Formula & Symmetry & System & Theory & Remark & Result \\
\hline
amorphous Si65Sr21Y14 oxynitride with 21% N & - & - & ML-DFT-r2SCAN & a learned potential made the glass & energy of formation per atom -2.72 eV atom⁻¹ \\
Al$_2$SbTe & P$\bar{1}$, No. 2 & temp. 300 K & ML-r²SCAN+rVV10 & - & lattice thermal conductivity without isotope scattering 8.7 W m-1 K-1 \\
a-(SiO$_2$)$_{0.817}$(La$_2$O$_3$)$_{0.095}$(Al$_2$O$_3$)$_{0.089}$ & - & - & ML-DFT-HSE06 & a learned potential made the glass & predicted band gap including tail states 5.74 eV \\
SrZrO$_3$/Ba$_{0.5}$Ca$_{0.5}$Zr$_{0.25}$Hf$_{0.75}$O$_3$ heterostructure, (001) orientation, at the in-plane lattice constant of SrZr$_{0.25}$Hf$_{0.75}$O$_3$ & - & - & an ML model of a dielectric-dependent hybrid with spin–orbit coupling & this method failed a lab check & CBO (Ba$_{0.5}$Ca$_{0.5}$Zr$_{0.25}$Hf$_{0.75}$O$_3$ relative to SrZrO$_3$) -0.03 eV \\
β-(Al$_{0.625}$Ga$_{0.375}$)$_2$O$_3$/β-(Al$_{0.75}$In$_{0.25}$)$_2$O$_3$ heterostructure, (001) orientation, at the in-plane lattice constant of β-Al$_{0.5}$In$_{0.25}$Ga$_{1.25}$O$_3$ & - & - & an ML model of a dielectric-dependent hybrid with spin–orbit coupling & this method failed a lab check & VBO (β-Al$_{1.25}$Ga$_{0.75}$O$_3$ relative to β-Al$_{1.5}$In$_{0.5}$O$_3$) 0.07 eV \\
Ag$_2$SnTe$_2$S & Cmc2$_1$, No. 36 & antisite Ag on the Sn sublattice, Δμ at the growth limit of lowest defect ΔH$_f$ & ML-r²SCAN+rVV10 with HSE06 band edges & further charges may be stable & defect formation energy E^f for a mid-gap Fermi level 1.20 eV \\
P63/mmc Ti(0001) on Fmmm Cs2P3(001) & - & - & ML-r²SCAN+rVV10 with HSE06 band edges & this method failed a lab check & electron barrier height 1.43 eV \\
α-Ga(111)/antifluorite Be$_2$C(111) interface & - & - & ML-r²SCAN+rVV10 with HSE06 band edges & this method failed a lab check & electron barrier height 1.20 eV \\
Zn$_{35}$In$_2$Ni$_6$Pt$_3$ & C2, No. 5 & - & ML-DFT-r2SCAN & - & heat of formation -0.19 eV atom⁻¹ \\
Pt(111)/andalusite-structured Al$_2$SiO$_5$(001) interface & - & - & ML-r²SCAN+rVV10 with HSE06 band edges & - & electron barrier height 4.39 eV \\
Ir$_5$Al$_3$(111) & Cmmm, No. 65 & - & ML-DFT-r2SCAN & - & work function Φ 4.83 eV \\
Ca$_3$Cd$_5$Se$_6$S$_2$ & P3, No. 143 & - & ML-DFT-HSE06 & - & predicted energy band gap 2.31 eV \\